This document contains no calculations or measurements, only machine-learned estimates of what each named method would give. Some random noise has been added.

The defect-pair binding energy (all species neutral, positive for attraction) that ML-HSE06 assigns to Ni substituting for Si next to substitutional Ni on the Ge site in SiGe is 0.2 eV.
Modelling a single Hf interstitial at the interface between Rh2Sn (relaxed from COD 1522864) and Si(111) (remark: an idealized interface) with ML-r2SCAN, one finds that the bulk-to-interface transfer energy (dopant energy at the best interface site minus that in the semiconductor) is -2.6 eV.
[ML-r2SCAN] The segregation energy per atom (most stable interface position minus a position inside the semiconductor) for the Zn_Si substitutional defect at an interface site in the amorphous Ga2O3/Si(001) stack (remark: an idealized interface; a learned potential made the glass) is about 0.17 eV.
Property: defect-pair binding energy; system: monolayer MoTe2 with a single Si atom replacing Mo sitting right next to a single Ge atom replacing Te (remark: all defects neutral); ML-HSE06 value: 1.9 eV.
Turning to the complex formed when an extra Mn atom between lattice sites joins a vacancy with four Al on neighbouring lattice sites in Si (Fd-3m) (remark: all defects neutral), the ML-HSE06 interstitial trapping energy amounts to 2.1 eV.
